GaAs0.4375Sb0.5625/CdS0.5Se0.3125Te0.1875 on InP(001); ML-HSE06 + spin-orbit coupling (remark: this method failed a lab check); conduction band step from GaAs₀.₄₃₇₅Sb₀.₅₆₂₅ to CdS₀.₅Se₀.₃₁₂₅Te₀.₁₈₇₅ -0.4 eV
InSb₀.₀₆₂₅As₀.₉₃₇₅/In₀.₂₅Al₀.₃₇₅Ga₀.₃₇₅As interface grown on InP(001); ML-HSE06 + spin-orbit coupling (remark: this method failed a lab check); conduction band step from InAs₀.₉₃₇₅Sb₀.₀₆₂₅ to In₀.₂₅Al₀.₃₇₅Ga₀.₃₇₅As 0.6 eV
GaAs₀.₁₈₇₅P₀.₂₅Sb₀.₅₆₂₅/In₀.₀₆₂₅Al₀.₉₃₇₅P₀.₅₆₂₅Sb₀.₄₃₇₅ interface grown on InP(110); ML-HSE06 + spin-orbit coupling (remark: this method failed a lab check); conduction band step from GaAs₀.₁₈₇₅P₀.₂₅Sb₀.₅₆₂₅ to In₀.₀₆₂₅Al₀.₉₃₇₅P₀.₅₆₂₅Sb₀.₄₃₇₅ 0.1 eV
In₀.₁₈₇₅Al₀.₁₈₇₅Ga₀.₆₂₅N/In₀.₀₆₂₅Al₀.₇₅Ga₀.₁₈₇₅N interface grown on GaN(101̄0); ML-HSE06 + spin-orbit coupling (remark: this method failed a lab check); conduction band step from In₀.₁₈₇₅Al₀.₁₈₇₅Ga₀.₆₂₅N to In₀.₀₆₂₅Al₀.₇₅Ga₀.₁₈₇₅N 0.9 eV
GaP₀.₆₈₇₅As₀.₃₁₂₅/GaP₀.₅₆₂₅As₀.₄₃₇₅ interface grown on GaAs(001); ML-HSE06 + spin-orbit coupling (remark: this method failed a lab check); conduction band step from GaAs₀.₃₁₂₅P₀.₆₈₇₅ to GaAs₀.₄₃₇₅P₀.₅₆₂₅ 0.1 eV
Ga₀.₃₁₂₅In₀.₆₈₇₅P/Ga₀.₃₇₅In₀.₆₂₅P interface grown on AlAs(001); ML-HSE06 + spin-orbit coupling (remark: this method failed a lab check); conduction band step from In₀.₆₈₇₅Ga₀.₃₁₂₅P to In₀.₆₂₅Ga₀.₃₇₅P 0.1 eV
Al0.625Ga0.375P/InP on GaAs(001); ML-HSE06 + spin-orbit coupling (remark: this method failed a lab check); conduction band step from Al₀.₆₂₅Ga₀.₃₇₅P to InP -0.1 eV
Al₀.₁₈₇₅In₀.₈₁₂₅As/Al₀.₃₁₂₅In₀.₆₈₇₅As interface grown on InAs(001); ML-HSE06 + spin-orbit coupling (remark: this method failed a lab check); conduction band step from In₀.₈₁₂₅Al₀.₁₈₇₅As to In₀.₆₈₇₅Al₀.₃₁₂₅As 0.2 eV